ThScNi4 [Amm2], (102) surface by ML-RPBE => energy of nitrogen adsorption with the revised Perdew–Burke–Ernzerhof (RPBE) functional -1.27 eV
Sc5Rh6Al [Immm], (103) surface by ML-r2SCAN meta-GGA => adsorption energy of H2O calculated with the r²SCAN functional -0.91 eV
hexagonal Hf2Mn12P7 (10-10) [P-6, hexagonal] by ML-RPBE => energy of hydrogen adsorption with the revised Perdew–Burke–Ernzerhof (RPBE) functional -0.90 eV
tetragonal ordered GaSb0.5As0.5 (113) [P-4m2, tetragonal] by an ML model of the study of adsorption in HSE06+D4 (starting from r²SCAN's structures) => energy of adsorption of hydrogen from D4-corrected HSE06 0.45 eV
trigonal ScNiB3 (0001) [P3m1, trigonal] by ML-r2SCAN meta-GGA => r²SCAN adsorption energy of N 0.32 eV
orthorhombic ZrNbSi2 (011) [Amm2, orthorhombic] by an ML model of the study of adsorption in HSE06+D4 (starting from r²SCAN's structures) => energy of adsorption of hydrogen from D4-corrected HSE06 -0.68 eV
Pt2AgH2 [I4/mmm], (001) surface by ML-RPBE => energy of hydrogen adsorption with the revised Perdew–Burke–Ernzerhof (RPBE) functional -0.26 eV
tetragonal TiPd2Cu (112) [I4/mmm, tetragonal] by an ML model of the study of adsorption in HSE06+D4 (starting from r²SCAN's structures) => energy of adsorption of hydrogen from D4-corrected HSE06 -0.64 eV